Estimated by a model fitted to DFT

Formula & Functional & Remark & Result \\
\hline
CuAu(110) on Rb$_2$HgO$_2$(001) & estimated r2SCAN+rVV10 & this method failed a lab check: work of separation & work of separation per unit area 0.36 J m-2 \\
MgSb$_2$O$_6$(101) on Si$_2$N$_2$O(110) & estimated r2SCAN+rVV10 & - & work of separation per unit area 2.21 J m-2 \\
Cu(100) on Sb(0001) & estimated r2SCAN+rVV10 & - & work of separation per unit area 1.38 J m-2 \\
Mo(110)/TiSi(210) interface & estimated r2SCAN+rVV10 & this method has passed no lab check, and failed one on pairs that react & interface separation energy 4.12 J m-2 \\
NiSb(10-10) on LiCl(100) & estimated r2SCAN+rVV10 & this method failed a lab check: work of separation & work of separation per unit area 0.23 J m-2 \\
ZrPtGe(001) on MgGeP$_2$(110) & estimated r2SCAN+rVV10 & this method failed a lab check: work of separation & work of separation per unit area 1.82 J m-2 \\
ScB$_2$(0001) on Cu$_3$Al(001) & estimated r2SCAN+rVV10 & - & work of separation per unit area 3.89 J m-2 \\
ZrGe(001) on NbSe$_3$(10-1) & estimated r2SCAN+rVV10 & - & work of separation per unit area 0.8 J m-2 \\
I41/amd WB(001) on P42/mnm TiO2(100) & estimated r2SCAN+rVV10 & this method failed a lab check: work of separation & work of separation per unit area 1.13 J m-2 \\
Ir$_3$Si(001) on Bi$_2$GeTe$_4$(0001) & estimated r2SCAN+rVV10 & this method failed a lab check: work of separation & work of separation per unit area 1.7 J m-2 \\
YB$_2$(10-10) on zinc-blende BN(110) & estimated r2SCAN+rVV10 & this method failed a lab check: work of separation & work of separation per unit area 2.72 J m-2 \\
A15 W(111) on Nb$_3$Ge(111) & estimated r2SCAN+rVV10 & - & work of separation per unit area 6.06 J m-2 \\
MgB$_2$(10-11) on Lu$_2$SiO$_5$(10-1) & estimated r2SCAN+rVV10 & this method failed a lab check: work of separation & work of separation per unit area 1.19 J m-2 \\
Ta$_2$C(10-10) on TlErS$_2$(0001) & estimated r2SCAN+rVV10 & this method failed a lab check: work of separation & work of separation per unit area 1.74 J m-2 \\
PaAs(100) on Sn(110) & estimated r2SCAN+rVV10 & - & work of separation per unit area 1.34 J m-2 \\
Nb$_3$S$_4$(10-10) on Ni$_3$S$_2$(01-12) & estimated r2SCAN+rVV10 & - & work of separation per unit area 2.19 J m-2 \\
I4/mmm WSi2(110) on P4mm BaTiO3(210) & estimated r2SCAN+rVV10 & this method failed a lab check: work of separation & work of separation per unit area 1.75 J m-2 \\
TiAl$_3$(001) on RuP$_2$(101) & estimated r2SCAN+rVV10 & this method failed a lab check: work of separation & work of separation per unit area 3.75 J m-2 \\
NaInS$_2$(10-14) on SrO$_2$(001) & estimated r2SCAN+rVV10 & - & work of separation per unit area 0.42 J m-2 \\
Au(110) on ZrMo$_2$O$_8$(001) & estimated r2SCAN+rVV10 & this method failed a lab check: work of separation & work of separation per unit area 0.56 J m-2 \\
Nd(0001) on Pd$_2$B(110) & estimated r2SCAN+rVV10 & - & work of separation per unit area 3 J m-2 \\
I4/mmm VNi3(001) on Cmc21 Bi2SiO5(100) & estimated r2SCAN+rVV10 & this method failed a lab check: work of separation & work of separation per unit area 3.14 J m-2 \\
Fm-3m LaSe(100) on P213 PdGa(100) & estimated r2SCAN+rVV10 & - & work of separation per unit area 1.6 J m-2 \\
I41/amd Zr9S2(001) on Pbca HfO2(001) & estimated r2SCAN+rVV10 & this method failed a lab check: work of separation & work of separation per unit area 2.56 J m-2 \\